Properties predicted by machine learning for known or invented materials

We ran ML-r²SCAN on MgNb6Ga4GeRh5 in Cmmm and found that its ε2 at 1.5 eV excluding the intraband (Drude) term is 33.2. When Y5Ru2In in I4/mcm, no. 140 is calculated with ML-r²SCAN, the ε2 at 1.5 eV excluding the intraband (Drude) term is 27.2. We ran ML-r²SCAN on TiHg2Li in P4/mmm and found that its ε2 at 1.5 eV excluding the intraband (Drude) term is 20.7. When Y7Mg2Co2 in Imm2, no. 44 is calculated with ML-r²SCAN, the ε2 at 1.5 eV excluding the intraband (Drude) term is 22.9. We ran ML-r²SCAN on Ni3Pd2 in R-3m and found that its ε2 at 1.5 eV excluding the intraband (Drude) term is 28.1. We ran ML-r²SCAN on Ti2ZrSb in Cmcm and found that its ε2 at 1.5 eV excluding the intraband (Drude) term is 25.2. When La8Hf8MgN8 in I4/mmm, no. 139 is calculated with ML-r²SCAN, the ε2 at 1.5 eV excluding the intraband (Drude) term is 18.0. When YVGePd2 in P63/mmc is calculated with ML-r²SCAN, the ε2 at 1.5 eV excluding the intraband (Drude) term is 23.4. When Nb2Pd4Sb in C2/m is calculated with ML-r²SCAN, the ε2 at 1.5 eV excluding the intraband (Drude) term is 30.4. We ran ML-r²SCAN on LaBi6Ti12 in R-3m, no. 166 and found that its ε2 at 1.5 eV excluding the intraband (Drude) term is 25.6. We ran ML-r²SCAN on CaOIn in P63/mmc, no. 194 and found that its ε2 at 1.5 eV excluding the intraband (Drude) term is 7.3. When Ca3Y3ZrB in Pm-3m, no. 221 is calculated with ML-r²SCAN, the ε2 at 1.5 eV excluding the intraband (Drude) term is 18.4. We ran ML-r²SCAN on TiIrPdSm in I-4m2, no. 119 and found that its ε2 at 1.5 eV excluding the intraband (Drude) term is 23.9. When PdAgAu in Cmmm, no. 65 is calculated with ML-r²SCAN, the ε2 at 1.5 eV excluding the intraband (Drude) term is 17.4. We ran ML-r²SCAN+rVV10 on TiNbSe4 in P2/m, no. 10 and found that its ε2 at 1.5 eV excluding the intraband (Drude) term is 12.2. When Sc16Fe24Ru21Rh7 in P4332 is calculated with ML-r²SCAN, the ε2 at 1.5 eV excluding the intraband (Drude) term is 35.6.